# Output of a DFT surrogate for possibly hypothetical materials (not first-principles results)

crystal  space group  case  functional  E_f [eV]
Au₂P₂S₆  Cm, #8  neutral gold vacancy, Au-rich  ML-r2SCAN+rVV10  0.81
Nd14DyScO24  Cm  neutral Nd vacancy, Nd-rich  ML-r2SCAN  12.74